About these data: all values are estimated by a machine-learned model of the named method and are neither calculated nor measured. Some random noise has been added.

For the interface between Al3Sc (111) and VSi-terminated V3Si (001) containing 2/3 ML of H (remark: this method has passed no lab check, and failed one on pairs that react), ML-r2SCAN+rVV10 gives the relaxed separation work as about 2.1 J m⁻².
Modelling an extra O atom between lattice sites at the interface between Hf0.5Zr0.5O1.45N0.36 and Si (001) (remark: an idealized interface; a learned potential made the glass) with ML-r²SCAN, one finds that the segregation energy (final minus initial energy as the dopant leaves the semiconductor interior for the best interface site) is -1.9 eV.
Checked the ML-r²SCAN segregation energy (best interface site versus semiconductor bulk, negative values favour pile-up) for HfTiO4 on Si (001) with an extra F atom between lattice sites at the interface (remark: an idealized interface; a learned potential made the glass) and got -0.92 eV.
This section concerns Au at an interstitial site at the interface of EuSi2 on Si (110) (remark: an idealized interface), whose segregation energy per atom (most stable interface position minus a position inside the semiconductor) in ML-r²SCAN is about -3.5 eV.
For an extra vanadium atom between lattice sites placed at the ZrSi2 (C49)-on-Ge (111) interface (remark: an idealized interface), the ML-r²SCAN interface segregation energy (lowest-energy interface site minus semiconductor bulk site) is -2.2 eV.
Here the E_bind (positive if bound) for neutral pair from neutral constituents for S on Si's site next to S on Si's site in zinc-blende SiGe (F-43m, an ordered alloy) is given by ML-HSE as 0.9 eV.
For the interfacial work of separation for Ag (001) deposited over an amount of O equivalent to 0.19 ML on SrMoO3 (110) (remark: not checked against measurements), the ML-r²SCAN value is 0.4 J m⁻².
The binding energy (energy released on pairing) for neutral pair from neutral constituents that ML-HSE assigns to a B interstitial complexed with Ba incorporated on the Ti sublattice in anatase O2Ti (No. 141) is 5.18 eV.
Modelling NiSi2 (110) covered first with 5.9 atoms/nm² of Cl and then with In (101) (remark: this method has passed no lab check, and failed one on pairs that react) with ML-r2SCAN+rVV10, one finds that the work of adhesion (energy per area to part the interface into relaxed surfaces, leaving the impurity where the energy is lower) is 0.8 J m⁻².
In ML-HSE, the overall binding energy associated with a vacancy whose nearest neighbours include two As and one Sn in diamond-cubic Ge (Fd-3m) (remark: all defects neutral) is about 3.6 eV.
